Estimates for ideal, clean interfaces

{"formula": "Ta2N(10-10) on Pd3B(001)", "xc": "estimated r2SCAN+rVV10", "work per unit area to separate the interface into two free surfaces [J m⁻²]": 3.67}
{"formula": "TaSi2(0001) on LiI(110)", "xc": "estimated r2SCAN+rVV10", "remark": "this method failed a lab check: work of separation", "work per unit area to separate the interface into two free surfaces [J m⁻²]": 0.75}
{"formula": "ZnSnAs2(110) on TiO2(101) [P4_2/mnm]", "xc": "estimated r2SCAN+rVV10", "work per unit area to separate the interface into two free surfaces [J m⁻²]": 0.56}
{"formula": "CdCN2(01-12) on ThOS(001)", "xc": "estimated r2SCAN+rVV10", "work per unit area to separate the interface into two free surfaces [J m⁻²]": 0.47}
{"formula": "CoSi(110)/Pb(111) interface", "xc": "estimated r2SCAN+rVV10", "remark": "this method has passed no lab check, and failed one on pairs that react", "reversible work per unit area to separate the interface into two free surfaces [J m⁻²]": 1.29}
{"formula": "Pt3Ge(101) on TaS2(0001)", "xc": "estimated r2SCAN+rVV10", "work per unit area to separate the interface into two free surfaces [J m⁻²]": 1.81}
{"formula": "HoTe(100) on Ru2B3(10-10)", "xc": "estimated r2SCAN+rVV10", "work per unit area to separate the interface into two free surfaces [J m⁻²]": 2.25}
{"formula": "YB2(10-11) on HoHg(100)", "xc": "estimated r2SCAN+rVV10", "work per unit area to separate the interface into two free surfaces [J m⁻²]": 2.53}
{"formula": "hexagonal C(0001) on CaTe(100)", "xc": "estimated r2SCAN+rVV10", "remark": "this method failed a lab check: work of separation", "work per unit area to separate the interface into two free surfaces [J m⁻²]": 0.23}
{"formula": "NbGa3(112) on Ag(100)", "xc": "estimated r2SCAN+rVV10", "work per unit area to separate the interface into two free surfaces [J m⁻²]": 2.12}
{"formula": "P42/mnm IrO2(110) on I4122 CdAs2(110)", "xc": "estimated r2SCAN+rVV10", "remark": "this method failed a lab check: work of separation", "work per unit area to separate the interface into two free surfaces [J m⁻²]": 1.03}
{"formula": "Pm-3m ZrRu(110) on R-3c Al2O3(0001)", "xc": "estimated r2SCAN+rVV10", "remark": "this method failed a lab check: work of separation", "work per unit area to separate the interface into two free surfaces [J m⁻²]": 2.07}
{"formula": "MoSi2(110)/Cr(110) interface", "xc": "estimated r2SCAN+rVV10", "remark": "this method has passed no lab check, and failed one on pairs that react", "reversible work per unit area to separate the interface into two free surfaces [J m⁻²]": 4.49}
{"formula": "Al(110) on ZnCN2(110)", "xc": "estimated r2SCAN+rVV10", "remark": "this method failed a lab check: work of separation", "work per unit area to separate the interface into two free surfaces [J m⁻²]": 0.7}
{"formula": "P212121 ZnO2H2(001) on P212121 GeF2(101)", "xc": "estimated r2SCAN+rVV10", "work per unit area to separate the interface into two free surfaces [J m⁻²]": 0.73}
{"formula": "Co(0001) on RuSi(110) (caesium chloride structure)", "xc": "estimated r2SCAN+rVV10", "remark": "this method has passed no lab check, and failed one on pairs that react", "reversible work per unit area to separate the interface into two free surfaces [J m⁻²]": 3.82}
{"formula": "TmNiSb(100) on RbO(001)", "xc": "estimated r2SCAN+rVV10", "work per unit area to separate the interface into two free surfaces [J m⁻²]": 0.46}
{"formula": "NbP(001) on ScPt3(100)", "xc": "estimated r2SCAN+rVV10", "work per unit area to separate the interface into two free surfaces [J m⁻²]": 4.83}
{"formula": "ZrAl3(001) on CoAl(110)", "xc": "estimated r2SCAN+rVV10", "work per unit area to separate the interface into two free surfaces [J m⁻²]": 3.57}
{"formula": "Pd3Te2(021) on CrGeTe3(0001)", "xc": "estimated r2SCAN+rVV10", "remark": "this method failed a lab check: work of separation", "work per unit area to separate the interface into two free surfaces [J m⁻²]": 0.63}
{"formula": "TaRu(110) on Sn(110)", "xc": "estimated r2SCAN+rVV10", "work per unit area to separate the interface into two free surfaces [J m⁻²]": 2.99}
{"formula": "R-3m Bi(01-12) on R-3m BaNiF6(11-20)", "xc": "estimated r2SCAN+rVV10", "remark": "this method failed a lab check: work of separation", "work per unit area to separate the interface into two free surfaces [J m⁻²]": 0.89}
{"formula": "Zr(0001) on CsAgO(110)", "xc": "estimated r2SCAN+rVV10", "remark": "this method failed a lab check: work of separation", "work per unit area to separate the interface into two free surfaces [J m⁻²]": 2.19}
{"formula": "Pnma Sb2S3(100) on Pm-3m TlCl(110)", "xc": "estimated r2SCAN+rVV10", "work per unit area to separate the interface into two free surfaces [J m⁻²]": 0.33}
{"formula": "P63/mmc Tb(0001) on P3221 CaIr2P2(10-10)", "xc": "estimated r2SCAN+rVV10", "remark": "this method failed a lab check: work of separation", "work per unit area to separate the interface into two free surfaces [J m⁻²]": 3.09}
{"formula": "NdCd(110) on NdSe(100)", "xc": "estimated r2SCAN+rVV10", "work per unit area to separate the interface into two free surfaces [J m⁻²]": 1.29}
{"formula": "I4/mmm ZrAl3(001) on Fm-3m Ag(110)", "xc": "estimated r2SCAN+rVV10", "work per unit area to separate the interface into two free surfaces [J m⁻²]": 2.35}
{"formula": "Im-3m Na(110) on R-3m RbYS2(10-14)", "xc": "estimated r2SCAN+rVV10", "remark": "this method failed a lab check: work of separation", "work per unit area to separate the interface into two free surfaces [J m⁻²]": 0.26}
{"formula": "YB2(10-10) on ZnO(0001)A", "xc": "estimated r2SCAN+rVV10", "remark": "this method failed a lab check: work of separation", "work per unit area to separate the interface into two free surfaces [J m⁻²]": 3.8}
{"formula": "HfSiO4(100)/Y(0001) interface", "xc": "estimated r2SCAN+rVV10", "remark": "this method failed a lab check: a work of adhesion's change between two substrates", "reversible work per unit area to separate the interface into two free surfaces [J m⁻²]": 1.76}
{"formula": "P63/m Si3N4(0001) on P-3m1 ZrS2(0001)", "xc": "estimated r2SCAN+rVV10", "work per unit area to separate the interface into two free surfaces [J m⁻²]": 0.44}
{"formula": "NiSi(001) on Ni3Se2(01-12)", "xc": "estimated r2SCAN+rVV10", "work per unit area to separate the interface into two free surfaces [J m⁻²]": 2.11}